These calculated values have been blurred a little, so none is exact

Q: What does approximate DFT (r2SCAN) give for H migration by the interstitial mechanism in HfSiO4 (I41/amd) (zircon-type, charge -1)?
A: The 3D migration barrier is 0.75 eV.

Task: estimate the approximate hybrid DFT (HSE06) result for the complex formed by W on the Hf site and La on the Hf site in monoclinic hafnium oxide.
Answer: transition level ε(0/+) measured from the VBM 2.39 eV

Q: What does approximate hybrid DFT (HSE06) give for the complex formed by an interstitial H atom and Ag at a substitutional site in Si (silicon)?
A: The E$_{bind}$ (Fermi energy at the valence band edge, > 0 is attractive) is 0.99 eV.

Q: What does approximate hybrid DFT (HSE06) give for the complex formed by Mg on the Si site and B on the Si site in alpha-quartz silica (remark: the host may rearrange around Mg_Si(0))?
A: The E$_{bind}$ ((B$_\text{Si}$-Mg$_\text{Si}$)′ from B$_\text{Si}$′ + Mg$_\text{Si}^{×}$, > 0 is attractive) is 1.46 eV.

Task: estimate the approximate hybrid DFT (HSE06) result for Si on Zr's site next to a vacancy of Zr in monoclinic ZrO2 (P21/c) (remark: Si_Zr–v_Zr(-4) may not be converged; v_Zr can rearrange into a lower defect).
Answer: E$_{bind}$ (Fermi energy at mid-gap, > 0 is attractive) 2.48 eV

Task: estimate the approximate hybrid DFT (HSE06) result for vanadium (V, which isn't a vacancy) on Si's site next to interstitial F in 4H-SiC (P63mc).
Answer: E$_{bind}$ ((vanadium$_\text{Si}$-F$_\text{i}$)$^{•}$ from vanadium$_\text{Si}^{×}$ + F$_\text{i}^{•}$, > 0 is attractive) 1.25 eV

Task: estimate the approximate hybrid DFT (HSE06) result for Ti on Mo's site next to a vacancy of Mo in 2H-MoS2 (P63/mmc) (remark: Ti_Mo–v_Mo(-3) may not be converged).
Answer: transition level ε(3−/2−) measured from the VBM 1.68 eV

Task: estimate the approximate hybrid DFT (HSE06) result for the complex formed by an interstitial H atom and F on the O site in monoclinic HfZrO$_4$ (HZO) (#7) (ordered alloy structure).
Answer: E$_{bind}$ ((F$_\text{O}$-H$_\text{i}$)′′ from F$_\text{O}$′ + H$_\text{i}$′, > 0 is attractive) 0.76 eV